Estimates, from a fitted model

Each compound, then its ML-estimated fundamental gap [eV]
Rb2VTlS4 [Fddd], 1.99
NaFe0.95Ru0.05O2, 2.17
AgRbSe3Sn, 1.59
Mg2.82Ba0.18N2, 2.90
Mo0.95W0.05PONCl6, 2.12
K0.98Rb0.02EuS2 [R-3m], 1.91
Ge0.6Ba0.4Bi4Se7, 0.51
EuO8V2Y, 3.16
Ca0.25Sr0.75MgC2O6, 6.71
NaSmTe2, 2.01
Rb0.94K0.06Zn2BCl2O3, 6.32
S2Sb, 1.65
Sb0.55C0.45, 0.84
H2NNdO5, 4.64
Zr0.4Sr0.6O2, 4.41
CsPb1.5Fe0.5Br5, 2.66